Approximate values from a learned model for materials that may not exist (not first-principles results).

Within ML-r2SCAN + SOC, triclinic C$_{10}$H$_{9}$N$_{3}$OS (P$\bar{1}$) is found to have a valence-band spin-splitting constant of 0.0000 eV Å. Within ML-r²SCAN, Zr2Ti5Al3Si5Ir2Rh3 (P4/nmm) is found to have an average interband contribution to Im(ε) in the 800–2500 nm range of 33.0. Within ML-r2SCAN+rVV10, LiNb4S8 (R3m) is found to have a total magnetic moment per atom of 0.047 Bohr magnetons per atom. tetragonal Fe$_{5}$Mg$_{4}$Zr (P4/mmm) was studied in ML-r²SCAN, where its imaginary part of the interband dielectric function at 5 eV equals 5.76. The (132) surface of Cd3TeS2 (Fdd2) (from the bulk band edges) was studied in ML-r2SCAN+rVV10, where its EA equals 4.68 eV. monoclinic F$_{5}$InZn (C2/c) was studied in ML-r2SCAN shifted to the HSE06 gap + SOC, where its Abbe number equals 69. tetragonal As$_{3}$Ca$_{2}$InZn$_{4}$ (P$\bar{4}$m2) was studied in ML-r²SCAN, where its real part of the dielectric constant at a wavelength of 633 nm equals 10.8. orthorhombic BeCs$_{2}$Se$_{2}$ (Ibam) was studied in ML-r2SCAN shifted to the HSE06 gap + SOC, where its refractive index at a wavelength of 589 nm equals 2.14. Within ML-r2SCAN+rVV10, triclinic C$_{16}$H$_{13}$ClFN$_{3}$O$_{2}$S (P$\bar{1}$) is found to have a m$_{h}$* (DOS) of 8.7 m₀. trigonal Ca$_{3}$LaPd$_{8}$ (P3m1) was studied in ML-r²SCAN, where its imaginary permittivity ε″ at 633 nm equals 18.6. Within ML-r2SCAN+U, tetragonal InMoO$_{6}$Sn (P4$_{2}$nm) is found to have a ferromagnetic stabilization energy relative to the lowest competing magnetic order of -2 meV per magnetic atom. Zn2SnTe4 (I-42m) was studied in ML-r2SCAN+rVV10 and r2SCAN, where its thin-film piezo coefficient e31f (max.) equals 0.089 C/m².